Cu0.735Ga0.71Ge0.285S1.8Se0.2 has an ML-estimated bandgap of 2.20 eV.